Within ML-r²SCAN on a learned potential's paths, Te_i migration in Cr2La3Mg2Te7 (I4mm, #107) (path: the easiest) is found to have a migration barrier of 0.47 eV. Within ML-r²SCAN with HSE06 band edges, the CaMg2/gallium nitride (10-10) interface (remark: this method failed a lab check) is found to have an electron barrier of 1.09 eV. Al0.4375Ga0.5625P0.8125Sb0.1875/GaAs0.875P0.125 on GaP(001) was studied in ML-HSE06+SOC (remark: this method failed a lab check), where its electron barrier from the first layer into the second equals 0.33 eV. Hg2O6UZn (P21/c, #14) was studied in ML-r2SCAN meta-GGA, where its hole mass equals 2.07 m_e. Within ML-HSE06+SOC, the MgSSe (56.25% Se)–CdSSe (12.5% Se) heterointerface (substrate: GaP(110)) (remark: this method failed a lab check) is found to have an electron barrier from the first layer into the second of -0.99 eV. Within ML-r2SCAN meta-GGA, a-Al2O3 with a CaY overlayer, with 4.5 interfacial O atoms per nm² (remark: a learned potential made the glass) is found to have a unrelaxed work of separation of 3.04 J/m². The (010) surface plane of IrMnNi2O8 (Cmmm, #65) was studied in ML-r2SCAN meta-GGA, where its surface energy equals 0.81 J/m². CaCu2Ge (Pnma) was studied in ML-r2SCAN meta-GGA, where its formation energy equals -0.32 eV per atom. Within ML-r²SCAN+rVV10, 41.2SnO2-37.6ZnO-12.1Ga2O3-9.1Nb2O5 glass (mol%) (remark: a learned potential made the glass) is found to have a Young's modulus of 109 GPa. the ML platinum diselenide/titanium carbide (100) interface was studied in ML-r²SCAN+rVV10 with HSE06 band edges (remark: this method failed a lab check), where its electron barrier equals 0.65 eV. Within ML-r2SCAN meta-GGA, Cu2CdSiTe4 (Cmcm) is found to have a predicted band gap of 0.55 eV. Within ML-HSE06 hybrid DFT, the (010) surface plane of Al2S6Zn3 (Cm, #8) (from the bulk band edges) is found to have an ionization energy of 6.76 eV. The (110) surface plane of Fe9Te8 (P4mm, #99) was studied in ML-RPBE, where its adsorption energy of N by RPBE equals 0.92 eV. the lanthanum scandate–La0.5Bi0.5Al0.25Sc0.75O3 heterointerface (substrate: NaTaO3(001)) was studied in an ML model of a dielectric-dependent hybrid+SOC (remark: this method failed a lab check), where its electron barrier from the first layer into the second equals -1.78 eV. the ML MoSi2N4/bismuth (0001) interface was studied in ML-r²SCAN+rVV10 with HSE06 band edges (remark: this method failed a lab check), where its electron barrier equals 0.30 eV. The (010) surface plane of Ag3GaIn2 (Cmcm, #63) was studied in an ML model of the study of adsorption in HSE06 (starting from r²SCAN's structures), where its adsorption energy of H by HSE06 equals 0.23 eV.